Estimated by a model fitted to DFT

We ran ML-r2SCAN+rVV10 on a film of KCuO2(010) on SrZn2As2(10-11) and found that its ideal work of separation is 0.3 J/m².
When a film of ZrGeO4(001) on HgCdO2(11-1) is calculated with ML-r2SCAN+rVV10, the ideal work of separation is 1 J/m².
When a film of Ta2Ni(211) on GaP(100) is calculated with ML-r2SCAN+rVV10 (remark: this method failed a lab check: work of separation), the ideal work of separation is 3.58 J/m².
When a film of Ir3Ge7(110) on Ni(111) is calculated with ML-r2SCAN+rVV10, the ideal work of separation is 3.36 J/m².
We ran ML-r2SCAN+rVV10 on a film of InSe(0001) [P6_3/mmc] on TiO2(101) [P4_2/mnm] and found that its ideal work of separation is 0.26 J/m².
We ran ML-r2SCAN+rVV10 on TiAl(101)/baddeleyite-type HfO2(001) (remark: this method failed a lab check: a work of adhesion's change between two substrates) and found that its ideal work of separation is 1.96 J/m².
We ran ML-r2SCAN+rVV10 on a film of NdOCl(001) on ZnSnP2(100) and found that its ideal work of separation is 0.36 J/m².
We ran ML-r2SCAN+rVV10 on a film of SrPd5(10-10) on CaGeN2(101) (remark: this method failed a lab check: work of separation) and found that its ideal work of separation is 2.26 J/m².